Estimates, from a fitted model

# ML-estimated room-temperature thermal conductivity [W m⁻¹ K⁻¹]; ML-estimated average volume per atom [Å^3]; ML-estimated bulk modulus [GPa]; ML-estimated Debye θ [K]
EuCdSe$_{3}$ | 1.2 26.4 55 192
HgBiCs$_{5}$KBr$_{11}$ | 0.22 39.9 12 111
Tb$_{4}$S$_{3}$N$_{2}$ | 3.1 21.4 78 288
CrZrP | 7.3 14.87 170 497
Mg4Yb9Bi9 | 1.2 30.6 43 163
N$_{0.9}$C$_{0.1}$ | 2.8 14.28 9 221
Zn0.93Cd0.07Se | 6.4 23.1 63 267
InAl$_{2}$As$_{3}$ | 8.0 24.2 72 323
ScHoGe$_{2}$O$_{7}$ | 4.3 12.76 150 466
BeAl$_{1.99}$Cr$_{0.01}$O$_{4}$ | 31 8.13 250 1050
Fe$_{3}$LiO$_{5}$ | 7.7 10.15 170 552
SiFe$_{1.95}$Mg$_{0.05}$O$_{4}$ | 3.0 10.83 140 514
BeAl1.94Cr0.06O4 | 22 8.27 240 1021
ScAgS$_{2}$ | 1.4 19.86 69 264
PdPb$_{0.658}$Ba$_{0.282}$O$_{2}$ | 2.1 15.25 80 251
Zn$_{3}$B$_{2}$P$_{4}$ | 7.3 16.15 90 442
Re$_{4}$Ga$_{6}$Se$_{3}$ | 5.4 17.68 100 265
PtFeF$_{7}$ | 2.7 12.77 29 262
YNaTe$_{2}$ | 2.0 31.4 31 206
Zn$_{0.88}$Hg$_{0.12}$Se | 2.3 23.3 62 246
Cd$_{0.82}$Zn$_{0.18}$Te | 2.4 32.5 42 168
Ag$_{7}$NbSe$_{6}$ [Pc] | 0.27 22.6 47 157
Fe$_{3}$SiSb$_{3}$O$_{14}$ | 6.5 11.10 180 553
YKSb | 4.2 32.5 35 210